Task: estimate the ML-r2SCAN result for orthorhombic Ca<sub>3</sub>GeSi<sub>3</sub>Y (space group Pmm2, #25).
Answer: lowest plasmon 13.7 eV

Q: What does ML-r2SCAN give for NbPd2Zn (space group P4/mmm)?
A: The vibrational free energy (50 K) is 27.3 meV/atom.

Q: What does ML-r2SCAN give for monoclinic lanthanum gold antimonide (La<sub>3</sub>Au<sub>2</sub>Sb<sub>4</sub>) (space group C2/m, #12)?
A: The rms Fermi velocity is 4.36 ×10⁵ m/s.

Task: estimate the ML-r2SCAN result for CaNbC2 (space group R-3m).
Answer: reflectance (650 nm) 45.2 %